Calculated results with some random noise added

| Formula | Symmetry | System | Method | Remark | Result |
|---|---|---|---|---|---|
| 4H-carborundum | - | vacancy on the C sublattice adjacent to Al replacing Si | approximate hybrid DFT (HSE06) | - | binding energy (positive if they attract) (Al_Si(-1) + v_C(-1) → Al_Si–v_C(-2)) 0.07 eV |
| baddeleyite-type hafnium dioxide | - | interstitial H atom adjacent to a vacancy on the Hf sublattice | approximate hybrid DFT (HSE06) | the host may rearrange around v_Hf(-2) | binding energy (positive if they attract) (v_Hf(-2) + H_i(+1) → v_Hf–H_i(-1)) 2.31 eV |
| α-gallium mononitride | - | interstitial F atom adjacent to Mn replacing Ga | approximate hybrid DFT (HSE06) | Mn_Ga–F_i can rearrange into a lower defect; F_i can rearrange into a lower defect | binding energy (positive if they attract) (Mn_Ga(+1) + F_i(0) → Mn_Ga–F_i(+1)) 0.86 eV |
| sapphire (aluminium oxide) | - | Ge replacing Al adjacent to Cl replacing O | approximate hybrid DFT (HSE06) | the host may rearrange around Cl_O(-1) | binding energy (positive if they attract) (Cl_O(-1) + Ge_Al(-1) → Cl_O–Ge_Al(-2)) 2.33 eV |
| monoclinic zirconium oxide | - | Nb replacing Zr adjacent to Mg replacing Zr | approximate hybrid DFT (HSE06) | - | binding energy (positive if they attract) (between neutral defects) 2.74 eV |
| cubic diamond (carbon) | - | interstitial H atom adjacent to substitutional Si | approximate hybrid DFT (HSE06) | - | binding energy (positive if they attract) (Si_C(0) + H_i(+1) → Si_C–H_i(+1)) 0.41 eV |
| beta-trisilicon tetranitride | - | interstitial H atom adjacent to a vacancy on the Si sublattice | approximate hybrid DFT (HSE06) | the host may rearrange around v_Si–H_i(+1); v_Si can rearrange into a lower defect | binding energy (positive if they attract) (Fermi level at the valence band's top) 1.88 eV |
| anatase TiO2 | I41/amd | Nb on Ti's site next to a vacancy of O | approximate hybrid DFT (HSE06) | - | binding energy (positive if they attract) (between neutral defects) -0.46 eV |
| ordered Hf0.5Zr0.5O2 | Pc | Y replacing Zr adjacent to N replacing O, ordered mixed crystal | approximate hybrid DFT (HSE06) | - | binding energy (positive if they attract) (N_O(+1) + Y_Zr(-1) → N_O–Y_Zr(0)) 0.21 eV |
| B4 zinc monoxide | - | Na replacing Zn adjacent to Ga replacing Zn | approximate hybrid DFT (HSE06) | a level of Na_Zn may be missing | binding energy (positive if they attract) (between neutral defects) 3.3 eV |
| low quartz (silicon(IV) oxide) | - | interstitial K atom adjacent to S replacing O | approximate hybrid DFT (HSE06) | the host may rearrange around S_O–K_i(-1); the host may rearrange around K_i(-1) | binding energy (positive if they attract) (S_O(0) + K_i(-1) → S_O–K_i(-1)) 1.11 eV |
| 2H-WS2 | P63/mmc | Nb on W's site next to a vacancy of W | approximate hybrid DFT (HSE06) | - | binding energy (positive if they attract) (between neutral defects) -0.24 eV |